Crystal	Functional	Remark	Schottky barrier to the conduction band [eV]
hexagonal Al5C3N(0001) with an orthorhombic Co2Si(001) overlayer	ML-r2SCAN+rVV10 with HSE06 band edges	this method failed a lab check	0.92
cubic CaTe(100) with a fcc Pd(111) overlayer	ML-r2SCAN+rVV10 with HSE06 band edges	this method failed a lab check	0.90
ZnS(100) [Fm-3m] with an orthorhombic Co2Si(001) overlayer	ML-r2SCAN+rVV10 with HSE06 band edges	this method failed a lab check	0.30
foordite SnNb2O6(100) with an antiperovskite Ti3AlN(111) overlayer	ML-r2SCAN+rVV10 with HSE06 band edges	this method failed a lab check	0.48
chalcopyrite MgGeP2(110) with a cubic CoGa(110) overlayer	ML-r2SCAN+rVV10 with HSE06 band edges	this method failed a lab check	0.70
monoclinic Ag2SiS3(001) with a monoclinic MoO2(010) overlayer	ML-r2SCAN+rVV10 with HSE06 band edges	this method failed a lab check	2.02
triclinic Ca2V2O7(101) with a L12 ScRh3(110) overlayer	ML-r2SCAN+rVV10 with HSE06 band edges	this method failed a lab check	0.60
P4/mbm Hf3Si2(100) on P21/c HfO2(10-1)	ML-r2SCAN+rVV10 with HSE06 band edges	this method failed a lab check	1.22
cubic MgTe2(100) with an orthorhombic CaAg(111) overlayer	ML-r2SCAN+rVV10 with HSE06 band edges	this method failed a lab check	0.67
cubic BaSe(100) with a tetragonal TaMoN(001) overlayer	ML-r2SCAN+rVV10 with HSE06 band edges	this method failed a lab check	0.11
tetragonal CuGaS2(110) with a monoclinic Ni3Sn4(001) overlayer	ML-r2SCAN+rVV10 with HSE06 band edges	this method failed a lab check	1.17
rhombohedral Bi2Se3(0001) with an orthorhombic Ag3Sn(100) overlayer	ML-r2SCAN+rVV10 with HSE06 band edges	this method failed a lab check	-0.94
TiO2(101) [I41/amd] with a CrB-type NiB(010) overlayer	ML-r2SCAN+rVV10 with HSE06 band edges	this method failed a lab check	0.25
cubic TiPtSn(100) with a δ-NbN(100) overlayer	ML-r2SCAN+rVV10 with HSE06 band edges	this method failed a lab check	0.72
P6/mmm YSi2(11-20) on Pm-3m KMgF3(100)	ML-r2SCAN+rVV10 with HSE06 band edges	this method failed a lab check	3.41
cubic Mg2Ge(111) with a delafossite PtCoO2(01-12) overlayer	ML-r2SCAN+rVV10 with HSE06 band edges	this method failed a lab check	0.27